ML-r2SCAN+rVV10 gives a film of AgMg(110) on NaCl(001) (remark: this method failed a lab check) an interface separation energy of 0.3 J m⁻². ML-r2SCAN+rVV10 gives a film of Sb(0001) on BeO(10−10) (remark: this method failed a lab check) an interface separation energy of 0.3 J m⁻². ML-r2SCAN+rVV10 gives TiAl(101) on MgAl2O4(001) (spinel structure) (remark: this method failed a lab check) an interface separation energy of 0.8 J m⁻². ML-r2SCAN+rVV10 gives a film of Pt3Sn(111) on Mo-terminated Mo3Si(110) (remark: this method failed a lab check) an interface separation energy of 4.2 J m⁻². ML-r2SCAN+rVV10 gives Pd(111) on KCl(001) (rock salt structure) (remark: this method failed a lab check) an interface separation energy of 0.6 J m⁻². ML-r2SCAN+rVV10 gives Rh(001) on IrSi(010) (MnP structure) (remark: this method failed a lab check) an interface separation energy of 4.8 J m⁻². ML-r2SCAN+rVV10 gives Bi(0001) on RuB2(210) (ruthenium diboride structure) (remark: this method failed a lab check) an interface separation energy of 1.2 J m⁻². ML-r2SCAN+rVV10 gives Au(111) on Al-ended AlB2(10−14) (aluminium diboride structure) (remark: this method failed a lab check) an interface separation energy of 2.4 J m⁻². ML-r2SCAN+rVV10 predicts that a film of Ta(110) on Hf-terminated HfB2(0001) (remark: this method failed a lab check) has an interface separation energy of 4.9 J m⁻². ML-r2SCAN+rVV10 gives a film of Pb(001) on bixbyite-type In2O3(110) (remark: this method failed a lab check) an interface separation energy of 0.9 J m⁻². ML-r2SCAN+rVV10 predicts that a film of Li(110) on rutile-type SiO2(110) (remark: this method failed a lab check) has an interface separation energy of 1.7 J m⁻². ML-r2SCAN+rVV10 predicts that a film of Li(110) on YF3(001) (remark: this method failed a lab check) has an interface separation energy of 0.9 J m⁻². ML-r2SCAN+rVV10 predicts that a film of Sn(100) on OsO2(110) (remark: this method failed a lab check) has an interface separation energy of 1.8 J m⁻². ML-r2SCAN+rVV10 gives CoAl(110) on NaTaO3(010) (orthorhombic perovskite structure) (remark: this method failed a lab check) an interface separation energy of 0.6 J m⁻². ML-r2SCAN+rVV10 gives a film of NiAl(110) on Li3PO4(010) (remark: this method failed a lab check) an interface separation energy of 0.5 J m⁻². ML-r2SCAN+rVV10 gives a film of Pd(001) on Li2O(110) (remark: this method failed a lab check) an interface separation energy of 1.3 J m⁻². ML-r2SCAN+rVV10 predicts that V(110) on VSi2(11−21) (C40 structure) (remark: this method failed a lab check) has an interface separation energy of 4.8 J m⁻². ML-r2SCAN+rVV10 gives a film of Pt(001) on Ta2Si(101) (remark: this method failed a lab check) an interface separation energy of 5.5 J m⁻². ML-r2SCAN+rVV10 predicts that a film of TiN(001) on NaTaO3(001) (remark: this method failed a lab check) has an interface separation energy of 1.2 J m⁻². ML-r2SCAN+rVV10 predicts that a film of Ag(111) on MgAl2O4(001) (remark: this method failed a lab check) has an interface separation energy of 0.6 J m⁻². ML-r2SCAN+rVV10 predicts that a film of Os(0001) on Bi2O3(−101) (remark: this method failed a lab check) has an interface separation energy of 1.3 J m⁻². ML-r2SCAN+rVV10 predicts that Sn(100) on Sr-ended SrMoO3(001) (cubic perovskite structure) (remark: this method failed a lab check) has an interface separation energy of 0.9 J m⁻². ML-r2SCAN+rVV10 predicts that a film of Rh(001) on N-terminated Ta2N(11−21) (remark: this method failed a lab check) has an interface separation energy of 3.8 J m⁻². ML-r2SCAN+rVV10 gives Zn(0001) on C-ended MoC(0001) (tungsten carbide structure) (remark: this method failed a lab check) an interface separation energy of 2.7 J m⁻².